These calculated values have been blurred a little, so none is exact.

We report the approximate r2SCAN transition level above valence band (+1/-1) for the Zr_Hf–H_i complex in ferroelectric orthorhombic hafnium dioxide as about 2.76 eV.
With exchange and correlation described by approximate HSE06, the transition level above valence band (-2/-3) for the Al_Si–Ti_Hf complex in hafnon (hafnium orthosilicate) is about 7.19 eV.
The approximate PBE0 prediction for the transition level above valence band (-1/-3) of the Al_Hf–Sr_Hf complex in HZO (Pc, chemically ordered alloy) (remark: the host may rearrange around Al_Hf–Sr_Hf(-1)) is 2.7 eV.
The predicted transition level above valence band (-1/-3) for Vac_N in cubic boron nitride (remark: v_N(-3) can rearrange into a lower defect; v_N(-3) has rearranged away from the named sites; v_N can rearrange into a lower defect; at or just beyond a band edge in HSE06), using approximate HSE06, is 6.3 eV.
Result for W on Hf's site next to Y on Zr's site in HfZrO4 (Pc, an ordered alloy), approximate HSE06 level, transition level above valence band (-2/-3): 4.47 eV.
Going by approximate r2SCAN, the transition level above valence band (+1/0) for the B_Si–F_i complex in 4H-silicon carbide (remark: B_Si–F_i can rearrange into a lower defect; at or just beyond a band edge in HSE06) should be -0.43 eV.
Within the approximate HSE06 approximation, the transition level above valence band (+1/-1) for the Al_Si–Vac_O complex in low quartz (silicon dioxide) takes the value about 3.84 eV.
Method: approximate r2SCAN; property: transition level above valence band (+6/+4); structure: N on O's site next to a vacancy of O in monoclinic ZrO2 (P21/c) (remark: N_O–v_O(+6) may not be converged); value: 0.5 eV.
